Surrogate-model predictions

## P6/mmm ScB2(11-20) on Fm-3m Ir(110)
ML-estimated r2SCAN+rVV10 results
work of separation: 4.84 J/m²

## body-centered tetragonal Pa(110) deposited on tetragonal BaTiO3(100)
ML-estimated r2SCAN+rVV10 results
remark: this method failed a lab check: work of separation
work of separation: 2.99 J/m²

## Pd(001) on V-ended V3Si(111) (A15 structure)
ML-estimated r2SCAN+rVV10 results
remark: this method has passed no lab check, and failed one on pairs that react
work of separation: 4.68 J/m²

## monoclinic HgCdO2(100) deposited on α-CaF2(110)
ML-estimated r2SCAN+rVV10 results
work of separation: 0.54 J/m²

## orthorhombic InI(010) deposited on cubic C(110)
ML-estimated r2SCAN+rVV10 results
work of separation: 0.92 J/m²

## trigonal MgCl2(0001) deposited on rhombohedral NiBr2(0001)
ML-estimated r2SCAN+rVV10 results
work of separation: 0.23 J/m²

## P6/mmm TaB2(10-11) on P63/mmc Hf(10-10)
ML-estimated r2SCAN+rVV10 results
work of separation: 4.01 J/m²

## orthorhombic CaAg(010) deposited on orthorhombic Ag2BaSnS4(100)
ML-estimated r2SCAN+rVV10 results
remark: this method failed a lab check: work of separation
work of separation: 1.39 J/m²

## P42/mnm ZnF2(100) on P63/mmc BaAgP(0001)
ML-estimated r2SCAN+rVV10 results
work of separation: 0.65 J/m²

## hexagonal PtSb(10-10) deposited on triclinic CaGe2O5(100)
ML-estimated r2SCAN+rVV10 results
remark: this method failed a lab check: work of separation
work of separation: 0.43 J/m²

## orthorhombic Fe3C(010) deposited on rosiaite-type PbSb2O6(11-20)
ML-estimated r2SCAN+rVV10 results
remark: this method failed a lab check: work of separation
work of separation: 3.12 J/m²

## orthorhombic ScGe2(010) deposited on body-centered cubic K(110)
ML-estimated r2SCAN+rVV10 results
work of separation: 1.12 J/m²

## K2NiF4-type Ba2ZrS4(001) deposited on tetragonal ZnSnAs2(110)
ML-estimated r2SCAN+rVV10 results
work of separation: 0.46 J/m²

## tetragonal Zr2Si(101) deposited on orthorhombic ScSi(111)
ML-estimated r2SCAN+rVV10 results
work of separation: 3.29 J/m²

## rhombohedral SbI3(0001) deposited on orthorhombic GeS(100)
ML-estimated r2SCAN+rVV10 results
work of separation: 0.29 J/m²

## I4/mmm MoSi2(001) on Pm-3m ScAl3(110)
ML-estimated r2SCAN+rVV10 results
work of separation: 2.81 J/m²

## NiAs-type RhTe(10-10) deposited on hexagonal LaGa2(10-12)
ML-estimated r2SCAN+rVV10 results
work of separation: 1.63 J/m²

## monoclinic ZrS3(001) deposited on cubic AgCl(100)
ML-estimated r2SCAN+rVV10 results
work of separation: 0.41 J/m²

## tetragonal CuAu(110) deposited on cubic Fe(111)
ML-estimated r2SCAN+rVV10 results
work of separation: 3.11 J/m²

## hexagonal Ru(10-10) deposited on hexagonal NbSi2(0001)
ML-estimated r2SCAN+rVV10 results
work of separation: 5.51 J/m²

## Pm-3m SmRh(111) on Fm-3m CaF2(111)
ML-estimated r2SCAN+rVV10 results
remark: this method failed a lab check: work of separation
work of separation: 0.77 J/m²

## I4/mmm TiAl3(101) on F-43m GaP(100)
ML-estimated r2SCAN+rVV10 results
remark: this method failed a lab check: work of separation
work of separation: 2.53 J/m²

## fcc Cu(111) deposited on body-centered cubic Li(111)
ML-estimated r2SCAN+rVV10 results
work of separation: 1.97 J/m²

## orthorhombic TcP3(100) deposited on cubic ScN(100)
ML-estimated r2SCAN+rVV10 results
work of separation: 1 J/m²